Formula; Space group; Method; Remark; ω_max(Γ) [cm⁻¹]
monoclinic CdSr5S6; #12; ML-r2SCAN+rVV10; without LO-TO splitting; 257
triclinic Rb3Mg2SbO6; #1; ML-r2SCAN0; without LO-TO splitting; 710
rhombohedral Ru2TiP6F18; #148; ML-r2SCAN; without LO-TO splitting; 868
monoclinic Bi3ScS6; #11; ML-r2SCAN+rVV10; without LO-TO splitting; 323